# Values estimated by a neural network for real and hypothetical materials (not calculations)

Compound; Functional; Interface spacing [angstrom]
CuPd(110)–MgAl2O4(001) interface; ML-r2SCAN+rVV10; 2.34